Estimated by a model fitted to DFT

Q: What does estimated r2SCAN+rVV10 give for I4/mmm In(110) on P41212 TeO2(100) (remark: this method failed a lab check: work of separation)?
A: The ideal work of separation is 0.76 J/m2.

Task: estimate the estimated r2SCAN+rVV10 result for barium(110) deposited on ruthenium dioxide (101) (remark: this method has passed no lab check, and failed one on pairs that react).
Answer: ideal work of separation 2.75 J/m2

Q: What does estimated r2SCAN+rVV10 give for hexagonal titanium(10-11) on top of tetragonal K2MgH4(001) (remark: this method failed a lab check: work of separation)?
A: The ideal work of separation is 0.89 J/m2.

Q: What does estimated r2SCAN+rVV10 give for orthorhombic zinc germanium nitride (010) on top of monoclinic tantalum oxynitride (100)?
A: The ideal work of separation is 2.44 J/m2.

Q: What does estimated r2SCAN+rVV10 give for P4/mmm TiAl(001) on P4/mbm V3B2(201)?
A: The ideal work of separation is 5.08 J/m2.

Task: estimate the estimated r2SCAN+rVV10 result for CuPd(110) deposited on strontium orthotitanate (001) (remark: this method failed a lab check: a work of adhesion's change between two substrates).
Answer: ideal work of separation 1.07 J/m2

Q: What does estimated r2SCAN+rVV10 give for tetragonal Cr5B3(112) on top of rutile-type ruthenium dioxide (110)?
A: The ideal work of separation is 4.33 J/m2.

Task: estimate the estimated r2SCAN+rVV10 result for orthorhombic BaSiN2(010) on top of rhombohedral BiAlO3(11-20).
Answer: ideal work of separation 0.82 J/m2

Q: What does estimated r2SCAN+rVV10 give for rhombohedral yttrium oxyfluoride (0001) on top of rhombohedral iridium trifluoride (0001)?
A: The ideal work of separation is 0.4 J/m2.

Task: estimate the estimated r2SCAN+rVV10 result for Ir(001) on ZnTiO3(10−14) (ilmenite structure) (remark: this method failed a lab check: a work of adhesion's change between two substrates).
Answer: ideal work of separation 1.54 J/m2

Task: estimate the estimated r2SCAN+rVV10 result for I4/mmm WSi2(001) on P21/c Pt5Se4(001).
Answer: ideal work of separation 2.05 J/m2

Task: estimate the estimated r2SCAN+rVV10 result for defect chalcopyrite zinc indium telluride (100) on top of cubic antiperovskite Na3OCl(100).
Answer: ideal work of separation 0.38 J/m2